Calculated results with some random noise added

crystal, symmetry, case, theory, remark, result
zinc-blende GaAs, -, In substituting for Ga next to a H_i interstitial, approximate HSE06, -, binding energy (positive if they attract) (In_Ga(0) + H_i(-1) → In_Ga–H_i(-1)) 0.29 eV
"Hf0.5Zr0.5O2 in hafnia's polar orthorhombic form, with Hf and Zr in alternate (001) planes", -, yttrium atom occupying a zirconium site beside yttrium replacing a zirconium atom, approximate HSE06, -, reaction energy gain for Y_Zr(-1) + Y_Zr(-1) → Y_Zr–Y_Zr(-2) -0.09 eV
GeO2, P42/mnm, "Si hopping via vacancies, rutile, on Ge's site, paired with a vacancy of Ge, charge -4", approximate HSE06, -, migration energy (along [0 0 1]) 2.63 eV
Si2N2O, Cmc21, single F atom replacing O as a nearest neighbour of a vacancy left by a missing Si atom, approximate HSE06, the host may rearrange around F_O–v_Si(0); the host may rearrange around F_O(0); v_Si can rearrange into a lower defect, binding energy in the neutral charge state 5.57 eV
monoclinic ZrO2, -, Sc-on-Zr substitution paired with La at a site normally held by Zr at nearest-neighbour distance, approximate HSE06, the host may rearrange around La_Zr–Sc_Zr(+1); a lower state of La_Zr–Sc_Zr(+1) may be missing; the host may rearrange around La_Zr–Sc_Zr(0), thermodynamic +1/0 level above the valence band 0.39 eV
α-quartz SiO2, -, F at a site normally held by O next to interstitial F, approximate HSE06, the host may rearrange around F_O(0); F_i can rearrange into a lower defect, binding energy (positive if they attract) (between neutral defects) 6.12 eV
monoclinic HfO2, -, Sr at a site normally held by Hf in the first coordination shell of Mg occupying one Hf site, approximate HSE06, the host may rearrange around Mg_Hf–Sr_Hf(-2); Mg_Hf–Sr_Hf(-4) may not be converged, energy of the -2/-4 transition above the valence band top 2.15 eV
hexagonal GaN, -, nearest-neighbor pair of a H atom at an interstitial site and a V_Ga vacancy, approximate HSE06, -, -1/-2 level relative to the VBM 1.44 eV
"crystalline InGaZnO4, with Ga and Zn ordered in rows", -, nearest-neighbor pair of a Zn vacancy and N replacing an O atom, approximate HSE06, N_O–v_Zn(+2) can rearrange into a lower defect; the host may rearrange around N_O–v_Zn(+2); N_O–v_Zn can rearrange into a lower defect; N_O(+4) may not be converged, energy gain upon N_O(+4) + v_Zn(-2) → N_O–v_Zn(+2) 4.79 eV
wurtzite AlN, -, Y_Al-V_N pair, approximate HSE06, -, "+3/+2 level, VBM-referenced 0.96 eV"
ZrSiO4, I41/amd, Y substituting for Zr immediately neighbouring F on the O sublattice, approximate HSE06, the host may rearrange around F_O–Y_Zr(-2), 0/-2 level below the conduction band minimum 0.87 eV
zinc-blende ZnS, -, one Na atom in place of a host Zn atom and Ag on the Zn sublattice on neighbouring sites, approximate HSE06, -, energy gain upon Ag_Zn(0) + Na_Zn(-1) → Ag_Zn–Na_Zn(-1) 0.2 eV
diamond cubic Si, Fd-3m, first-neighbour pair formed by Au occupying one Si site and an extra Cr atom between lattice sites, approximate HSE06, -, energy gain upon Au_Si(0) + Cr_i(+1) → Au_Si–Cr_i(+1) 1.38 eV
zinc-blende CdTe, -, In on Cd's site next to interstitial H, approximate HSE06, -, binding energy of the pair in charge state 0 0.69 eV
beta-Ga2O3, C2/m, complex of tin in place of one gallium atom and a vacant oxygen site, approximate HSE06, -, binding energy (positive if they attract) (between neutral defects) 0.52 eV
hexagonal La2O3, -, F on O's site next to Sr on La's site, approximate HSE06, -, binding energy of the complex formed via F_O(+1) + Sr_La(-1) → F_O–Sr_La(0) 0.42 eV
α-Al2O3, R-3c, complex of C at an O site and a Cu atom at an interstitial site, approximate HSE06, C_O–Cu_i(+8) may not be converged; C_O–Cu_i(+7) may not be converged; the host may rearrange around C_O–Cu_i(+7); a level of C_O–Cu_i may be missing, transition level for +8/+7 relative to the VBM 0.82 eV
TiO2, -, "Cl(i) [+1], anatase", approximate r2SCAN, -, diffusion barrier (within the (0 0 1) plane) 0.87 eV
bixbyite In2O3, Ia-3, Hf_In-V_In complex, approximate HSE06, -, neutral-state association energy 1.38 eV
zinc-blende ZnSe, -, complex of lithium at a zinc site and nitrogen at a selenium site, approximate HSE06, -, binding energy for Li_Zn(-1) + N_Se(-1) + h⁺ → Li_Zn–N_Se(-1) 0.46 eV
BeO, P63mc, "Ti migration by the interstitial mechanism, wurtzite, charge +2, unpaired electrons: 2", approximate r2SCAN, -, diffusion barrier (within the (0 0 1) plane) 1.18 eV